Surrogate-model predictions

{"formula": "spinel Co₃O₄ (100)/rock-salt LiF (100) stack", "xc": "ML-predicted r2SCAN+rVV10", "work of separation W_sep [J m⁻²]": 0.84}
{"formula": "tetragonal NbTe₄ (100)/orthorhombic Ti₆Ge₅ (011) stack", "xc": "ML-predicted r2SCAN+rVV10", "work of separation W_sep [J m⁻²]": 1.89}
{"formula": "C2/m CuAl(11-2) on I4/mcm Hf2Si(101)", "xc": "ML-predicted r2SCAN+rVV10", "work of separation W_sep [J m⁻²]": 3.42}
{"formula": "Fd-3m LiGa(111) on Fd-3m Si(100)", "xc": "ML-predicted r2SCAN+rVV10", "remark": "this method failed a lab check: work of separation", "work of separation W_sep [J m⁻²]": 1.7}